Approximate values from a learned model for materials that may not exist:

Q: What does ML-r²SCAN+rVV10 give for Au$_{2}$CuAg$_{3}$ [#12]?
A: The shear modulus is 31.6 GPa.

Q: What does ML-DFT (r2SCAN) give for a V$_\text{Al}^{0}$ center in ZnGaAlAs$_{2}$S [#156] (Al-rich chemical potentials)?
A: The formation energy is 4.29 eV.

Task: estimate the ML-r²SCAN+rVV10 with HSE06 band edges result for the Cd(10-10)–MoSSe monolayer (Se side down) interface (remark: this method failed a lab check).
Answer: electron barrier 0.68 eV

Task: estimate the ML-hybrid DFT (HSE06) result for the (100) surface of RbBS3 [P21/c] (from the bulk band edges).
Answer: ionization energy 5.14 eV

Q: What does ML-hybrid DFT (HSE06) give for Na$_{2}$Ca$_{3}$I$_{8}$ [#12] (remark: without LO-TO splitting)?
A: The highest zone-center phonon frequency is 200 cm-1.

Task: estimate the ML-DFT (r2SCAN) result for CaSmPd$_{2}$ [#123].
Answer: shear modulus 27.2 GPa

Q: What does ML-DFT (r2SCAN) give for AsO$_{6}$ [#191]?
A: The shear modulus is 30.1 GPa.

Q: What does ML-r²SCAN+rVV10 give for the hexagonal GaN(10-10)/orthorhombic Mo$_{2}$C(010) interface (remark: this method failed a lab check)?
A: The work of separation is 3.35 J/m².

Task: estimate the ML-r²SCAN+rVV10 result for Cs$_{2}$Ga$_{2}$PaTe$_{4}$ [#12].
Answer: mean electron effective mass 1.34 m_e

Q: What does ML-DFT (r2SCAN) give for amorphous Fe74P12Ti14 (remark: a learned potential made the glass; the modulus is about 15% above a fully relaxed glass's)?
A: The Young's modulus is 140 GPa.

Q: What does ML-r²SCAN+rVV10 give for monolayer SnSe2 on Ag(100)?
A: The unrelaxed work of separation is 1.10 J/m².

Q: What does ML-r²SCAN+rVV10 give for Mg(0001) bonded to In$_{2}$O$_{3}$(0001) (corundum type) (remark: this method failed a lab check)?
A: The work of separation is 2.16 J/m².

Q: What does ML-DFT (PBEsol) give for Al6Zn7 [Immm]?
A: The phonon-limited resistivity at 300 K is 7.3 μΩ cm.

Task: estimate the ML-HSE06 + spin-orbit coupling result for the junction between In$_{0.4375}$Al$_{0.5}$Ga$_{0.0625}$P and GaAs grown on GaAs(001) (remark: this method failed a lab check).
Answer: electron barrier from the first layer into the second -0.11 eV

Task: estimate the ML-r²SCAN+rVV10 with HSE06 band edges result for the rhombohedral NaInSe$_{2}$(10-14)/cubic LaAlO$_{3}$(110) interface.
Answer: valence offset (film less substrate) 1.90 eV

Task: estimate the ML-DFT (r2SCAN) result for YRuFe [#166].
Answer: plasma frequency 3.06 eV

Task: estimate the ML-DFT (r2SCAN) result for a-Nb$_{0.57}$Zr$_{0.25}$Ca$_{0.18}$O$_{2.1}$ (remark: a learned potential made the glass).
Answer: static dielectric constant 21.3

Task: estimate the ML-hybrid DFT (HSE06) result for the (010) surface plane of BaSr$_{7}$Cd$_{14}$In$_{2}$P$_{16}$ [#14] (from the bulk band edges).
Answer: ionization energy 3.95 eV

Task: estimate the ML-r²SCAN+rVV10 result for Pt$_{4}$CuSb$_{3}$ [#1].
Answer: plasma frequency 3.87 eV

Q: What does ML-DFT (r2SCAN) give for LaYPd$_{4}$Ga$_{2}$ [#26]?
A: The formation energy is -0.89 eV/atom.

Task: estimate the ML-r²SCAN+U result for ScMnO$_{2}$N [#12].
Answer: mean electron effective mass 1.89 m_e

Task: estimate the ML-DFT (r2SCAN) result for the N-terminated diamond(110)–Zr$_{5}$Ge$_{3}$ interface.
Answer: interface energy 4.71 J/m²

Task: estimate the ML-DFT (r2SCAN) result for a dilute Ni solute in W [Im-3m].
Answer: heat of solution from its element 1.28 eV

Task: estimate the ML-DFT (r2SCAN) result for a-Ge$_{0.58}$Ta$_{0.42}$O$_{2.21}$ (remark: a learned potential made the glass).
Answer: static dielectric constant 10.4

Task: estimate the ML-hybrid DFT (HSE06) result for amorphous As71Ti29 oxide (remark: a learned potential made the glass).
Answer: predicted gap with tail states 4.29 eV

Q: What does ML-r²SCAN+U give for VMoS5 [R3] (at 300 K)?
A: The isotopically pure lattice thermal conductivity is 14.3 W/(m K).

Task: estimate the ML-DFT (r2SCAN) result for the (0001) surface plane of Ca$_{3}$Sc$_{4}$Ga$_{14}$Si$_{7}$ [#164].
Answer: surface energy 0.75 J/m2

Task: estimate the ML-DFT (r2SCAN) result for a V$_\text{Si}^{0}$ center in Tc$_{3}$Co$_{4}$Si [#139] (Si-rich chemical potentials).
Answer: formation energy 3.07 eV

Q: What does ML-r²SCAN+rVV10 with HSE06 band edges give for P on Si's site in Cu2CdSiTe2Se2 [Fmm2] (remark: further charges may be stable)?
A: The transition level above valence band (+1/0) is 0.75 eV.

Q: What does an ML model of a dielectric-dependent hybrid + spin-orbit coupling give for the junction between β-Al$_{1.25}$In$_{0.25}$Ga$_{0.5}$O$_{3}$ and β-AlIn$_{0.5}$Ga$_{0.5}$O$_{3}$ grown on β-Al$_{1.25}$Ga$_{0.75}$O$_{3}$(010) (remark: this method failed a lab check)?
A: The hole barrier from the first layer into the second is -0.15 eV.

Task: estimate the ML-r²SCAN and r²SCAN+rVV10 result for Ca$_{23}$Hf$_{4}$Cu$_{2}$PdO$_{35}$ [#11].
Answer: electronic permittivity 3.88

Q: What does ML-hybrid DFT (HSE06) give for LiZn$_{2}$GaSe$_{4}$ [#82]?
A: The predicted band gap is 2.66 eV.